Q: What does ML-r2SCAN+rVV10 give for Ti$_2$AlGaBiTe$_2$ (P$\bar{6}$2m)?
A: The cohesive energy with spin-orbit coupling is 3.7 eV/atom.

Q: What does ML-r2SCAN give for Ba$_3$Ir$_4$Ga$_2$ (C2/m)?
A: The cohesive energy with spin-orbit coupling is 4.5 eV/atom.

Q: What does ML-r2SCAN give for ScZnIn$_2$ (P4/mmm)?
A: The cohesive energy with spin-orbit coupling is 2.9 eV/atom.

Q: What does ML-r2SCAN give for Rh$_5$PdGe$_4$ (P4/mmm)?
A: The cohesive energy with spin-orbit coupling is 5.0 eV/atom.

Q: What does ML-r2SCAN give for PdAlO$_2$ (R$\bar{3}$m)?
A: The cohesive energy with spin-orbit coupling is 5.5 eV/atom.

Task: estimate the ML-r2SCAN result for Ni8Pt6Al (P-1).
Answer: cohesive energy with spin-orbit coupling 5.0 eV/atom

Task: estimate the ML-r2SCAN+rVV10 result for Ba$_2$InNAs (P2$_1$/m).
Answer: cohesive energy with spin-orbit coupling 3.8 eV/atom

Task: estimate the ML-r2SCAN+rVV10 result for CsAgPuI$_6$ (P312).
Answer: cohesive energy with spin-orbit coupling 2.7 eV/atom